Machine-learning estimates for known or invented materials (not calculations):

Task: estimate the ML-r²SCAN result for Ir<sub>3</sub>Si<sub>3</sub>Ge<sub>4</sub> in Pca2<sub>1</sub>, orthorhombic.
Answer: Young's modulus 256 GPa

Q: What does ML-r²SCAN give for Zr2NiAs2 in P63/mmc?
A: The interband ε2 (2 eV) is 19.6.

Task: estimate the ML-r²SCAN result for a neutral v<sub>Zn</sub> center in BaZnIn<sub>2</sub>Sn in Imm2, orthorhombic.
Answer: change of the net moment by a vacancy 0.001 μB

Task: estimate the ML-r²SCAN result for Cs3Eu4VF21 in C2/m.
Answer: spin polarisation of current 99 %

Task: estimate the ML-r2SCAN+rVV10 result for SiO<sub>2</sub>–K<sub>2</sub>O–Ta<sub>2</sub>O<sub>5</sub> glass (81.7 mol% SiO<sub>2</sub>, 10.1 mol% K<sub>2</sub>O, 8.3 mol% Ta<sub>2</sub>O<sub>5</sub>) (remark: a learned potential made the glass).
Answer: mean bond length 2.015 Å

Q: What does ML-r2SCAN+rVV10 give for Ti<sub>7</sub>Be<sub>3</sub>Si<sub>2</sub>B<sub>8</sub> in I4/m, tetragonal?
A: The cohesive energy is 6.17 eV/atom.

Q: What does ML-r²SCAN give for Y<sub>16</sub>AlSi<sub>31</sub> in Fmm2, orthorhombic?
A: The wavelength (dip in reflectance) is 457 nm.

Q: What does ML-r2SCAN+rVV10 give for CuAl<sub>4</sub>S<sub>8</sub> in Pm, monoclinic?
A: The density is 2.76 g/cm³.